# Properties predicted by machine learning for real and hypothetical materials

| Formula | Space group | Functional | Stiffness coefficient c13 [GPa] |
|---|---|---|---|
| Pd8Ga2P | P4/mmm | ML-DFT (r2SCAN) | 144 |
| CaPr3PtAu3 | P4mm | ML-DFT (r2SCAN) | 58 |
| TaNbNiSi | P4mm | ML-DFT (r2SCAN) | 170 |
| ThMgAl5PdRh6 | P4/mmm | ML-DFT (r2SCAN) | 123 |